Crystal, Space group, Case, Method, Remark, Result
Sr21Bi8Cl18, Fm-3m, (100) facet, ML-r2SCAN meta-GGA, -, ionization potential 3.7 eV
Ba2Ti3O8, C2/c, "vanadium-on-Ti substitution, at the chemical potential limit most favorable to the defect", ML-r2SCAN with HSE06 band edges, further charges may be stable, formation energy with Fermi level in mid gap -0.1 eV
crystalline MoTaN2 gate electrode on amorphous HfSiO4, -, -, ML-r2SCAN meta-GGA, a learned potential made the glass; this method failed a lab check, effective work function 4.9 eV
Mn8Pb7V(BO3)16, R-3, -, ML-r2SCAN+U, -, bulk modulus 101 GPa